Predictions of a model fitted to DFT for real and hypothetical materials (not first-principles results):

Calculations on the CoB(110)/t-ZrO2(001) interface with ML-r2SCAN+rVV10 with HSE06 band edges (remark: this method failed a lab check) yield an n-type Schottky barrier height of 1.4 eV. With ML-r2SCAN+rVV10 with HSE06 band edges, we obtain for the HfN(100)/BaSrTi2O6(100) [perovskite (110)] interface (remark: this method failed a lab check) an n-type Schottky barrier height of 0.1 eV.